Crystal	Space group	System	Method	Result
ScNbCuNiO6	Ccce	-	ML-r2SCAN+U	F_vib(1000 K) -208 meV per atom
AcO(OH)	P21/m	-	ML-r2SCAN shifted to the HSE06 gap	long-wavelength limit of the optical refractive index n∞ 1.83
potassium manganese sulfide (K₂MnS₂)	Ibam	at T = 300 K	ML-r2SCAN+rVV10	lattice thermal diffusivity 1.24 mm²/s
yttrium bismuth telluride (YBiTe)	I4/mmm	-	ML-r2SCAN+rVV10	ρ0 × λ 29.7 ×10⁻¹⁶ Ω m²